Estimates for ideal, clean interfaces

At the estimated r²SCAN+rVV10 level, a W(111) [Im-3m]/TiGa3(001) [I4/mmm] junction shows a work of interfacial separation of 4.4 J/m^2.
According to estimated r²SCAN+rVV10, Cd(0001) on ZnO(11−20) (wurtzite structure) (remark: this method failed a lab check: a work of adhesion's change between two substrates) has a work of separation (WoS) of 0.9 J/m^2.
At the estimated r²SCAN+rVV10 level, Ga(010)/LiTaO3(11−20) (remark: this method failed a lab check: a work of adhesion's change between two substrates) shows a work of separation (WoS) of 0.9 J/m^2.
At the estimated r²SCAN+rVV10 level, a ZnAl2Te4(100) [I-4]/ZnCr2O4(100) [Fd-3m] junction shows a work of interfacial separation of 1.7 J/m^2.
According to estimated r²SCAN+rVV10, a Cu(100) [Fm-3m]/Cu2ZnSiS4(010) [Pmn21] junction (remark: this method failed a lab check: work of separation) has a work of interfacial separation of 1.1 J/m^2.
According to estimated r²SCAN+rVV10, a Cu3Al(001) [Pmmn]/MoO2(100) [P42/mnm] junction has a work of interfacial separation of 1.4 J/m^2.
According to estimated r²SCAN+rVV10, I4/mcm Hf2Si(101) on Pm-3m YbPd(110) has a work of interfacial separation of 2.6 J/m^2.
At the estimated r²SCAN+rVV10 level, a NbRh3(100) [Pm-3m]/Mo3Si(110) [Pm-3n] junction shows a work of interfacial separation of 5.1 J/m^2.
According to estimated r²SCAN+rVV10, a BiI3(0001) [R-3]/K2O(111) [Fm-3m] junction has a work of interfacial separation of 0.4 J/m^2.
At the estimated r²SCAN+rVV10 level, R-3m PdCoO2(01-12) on I41/amd Sn(110) shows a work of interfacial separation of 1.6 J/m^2.
At the estimated r²SCAN+rVV10 level, a W2B(101) [I4/mcm]/Gd2BiO2(001) [I4/mmm] junction shows a work of interfacial separation of 3.2 J/m^2.
According to estimated r²SCAN+rVV10, a PtGe2(101) [Pnnm]/NbAu2(10-10) [P6/mmm] junction has a work of interfacial separation of 3.4 J/m^2.
At the estimated r²SCAN+rVV10 level, a TiSi(001) [Pnma]/Sr3GaN3(0001) [P63/m] junction (remark: this method failed a lab check: work of separation) shows a work of interfacial separation of 2.1 J/m^2.
At the estimated r²SCAN+rVV10 level, P63/mmc Pm(0001) on P63/mmc Ti3SiC2(0001) shows a work of interfacial separation of 3.6 J/m^2.
At the estimated r²SCAN+rVV10 level, an YbIn(110) [Pm-3m]/ZrSi(111) [Cmcm] junction shows a work of interfacial separation of 2 J/m^2.
At the estimated r²SCAN+rVV10 level, Pmmn CuTe(001) on P-3m1 CaMg2As2(10-11) (remark: this method failed a lab check: work of separation) shows a work of interfacial separation of 0.4 J/m^2.
At the estimated r²SCAN+rVV10 level, a TbTe(100) [Fm-3m]/CaHCl(001) [P4/nmm] junction (remark: this method failed a lab check: work of separation) shows a work of interfacial separation of 0.3 J/m^2.
According to estimated r²SCAN+rVV10, a RbN3(100) [I4/mcm]/FeP2(001) [Pnnm] junction has a work of interfacial separation of 0.8 J/m^2.
At the estimated r²SCAN+rVV10 level, a SrZn2As2(10-11) [P-3m1]/Ca2GeO4(100) [Pnma] junction shows a work of interfacial separation of 0.8 J/m^2.
According to estimated r²SCAN+rVV10, an IrGe(001) [Pnma]/Sr2Ru3O10(10-1) [C2/m] junction has a work of interfacial separation of 2 J/m^2.
At the estimated r²SCAN+rVV10 level, P63/mmc Ru(10-10) on I41/amd ThCl4(101) (remark: this method failed a lab check: work of separation) shows a work of interfacial separation of 1 J/m^2.
At the estimated r²SCAN+rVV10 level, a MoP(10-11) [P-6m2]/TaO2(100) [P42/mnm] junction shows a work of interfacial separation of 1.8 J/m^2.
At the estimated r²SCAN+rVV10 level, a PrMg2(111) [Fd-3m]/TiC(100) [Fm-3m] junction shows a work of interfacial separation of 2.1 J/m^2.
According to estimated r²SCAN+rVV10, Fm-3m TiN(100) on Pmn21 Cu2MgSiS4(010) (remark: this method failed a lab check: work of separation) has a work of interfacial separation of 0.7 J/m^2.